Learned estimates of DFT results for known or invented materials (not calculations).

When the Li-Pt compound Li₄Pt (I4/m, No. 87) is calculated with ML-r2SCAN, the ΔE_f is -0.37 eV/atom.
When In10Si10Sn9Ge6 (P1) is calculated with ML-r2SCAN, the ΔE_f is 0.02 eV/atom.
We ran ML-r2SCAN on Ca₁₆Ag₉Pd₃F₄₈ (calcium silver palladium fluoride) (I4/mmm, No. 139) and found that its ΔE_f is -3.10 eV/atom.
We ran ML-r2SCAN on TlIn₃S₃ (thallium indium sulfide) (Pnnm, No. 58) and found that its ΔE_f is -0.63 eV/atom.